# ML estimates for known or invented materials (not calculations)

When V3Co3Ni2 (Pmmm) is calculated with ML-r2SCAN, the cohesive energy E_c is 4.77 eV/atom.
When CaCu5Al (P-3) is calculated with ML-r2SCAN, the cohesive energy E_c is 3.71 eV/atom.
We ran ML-r2SCAN on MgTi2Al (P4/mmm) and found that its cohesive energy E_c is 3.82 eV/atom.
When YAl5FePt2 (P-6) is calculated with ML-r2SCAN, the cohesive energy E_c is 4.99 eV/atom.